Machine-learning estimates for materials that may not exist:

ML-r2SCAN run on HgSnI4 in P-42m finished: bulk modulus = 9 GPa
ML-r2SCAN with HSE06 band edges run on TiIr3 on a CdSe(000-1) substrate (remark: this method failed a lab check) finished: electron barrier = 0.4 eV
ML-r2SCAN+rVV10 run on Sr2PtGe(0 3 1) slab in Amm2, no. 38 finished: work function = 2.9 eV
ML-r2SCAN+rVV10 with HSE06 band edges run on W(110) on GeO2(0001) (quartz structure) finished: electron barrier = 0.8 eV
ML-r2SCAN with HSE06 band edges run on Li2TaNbO6 in R3, no. 146, thulium replacing lithium (Tm_Li), at the defect's most favorable μ limit (remark: further charges may be stable) finished: formation energy with Fermi level in mid gap = -1.8 eV
ML-r2SCAN run on Ba2CoRhO6 in I4/mmm, neutral O vacancy, O-rich finished: formation energy = 1.3 eV
ML-HSE06 run on Li7USe6 in R3 finished: electronic permittivity = 5.0
ML-r2SCAN run on La4GaSiN in Cmcm, no. 63 finished: shear modulus = 30 GPa
ML-r2SCAN+rVV10 with HSE06 band edges run on RbSb2 in C2/m, Ge on Sb's site (remark: further charges may be stable) finished: transition level above valence band (0/-1) = 0.1 eV
ML-r2SCAN run on Sr4LaSbSe4(3 1 0) slab in I4/m, no. 87 finished: ionization energy = 3.7 eV
ML-r2SCAN+rVV10 run on amorphous In66Al22B12 oxide (remark: a learned potential made the glass) finished: density = 5.7 g/cm³
ML-r2SCAN run on Lu2BiAsIr2 in P63mc finished: estimated band gap = 0.0 eV